Estimates, from a fitted model

Columns: ML-estimated direct gap [electron volts]; ML-estimated formation enthalpy [eV/atom]
Ge0.55Sn0.45Se = 1.01 -0.38
Ga0.45In0.55P [No. 216] = 2.04 -0.42
NdEuAgS3 = 1.83 -1.9
ZnEr2Se4 [No. 227] = 1.57 -1.7
Ba2CaBi2S6 = 2.06 -1.5
AsInCoSe = 0.84 -0.37
Al2NiS4 = 1.82 -1.1
Se0.93Te0.07 = 1.65 0.02
Nb2Se3O14 = 3.82 -1.5
RhS0.76P1.14 = 1.81 -0.80
PbVNaO4 = 3.66 -2.1
Cd3O7Os = 1.48 -1.2
Sn2K2Pb3Se8 = 1.63 -0.67
RuBiS [P21/c] = 0.78 -0.30
Eu3.96Nd0.04Sb2O = 0.95 -1.8
Al3Sb3Ir = 0.91 -0.44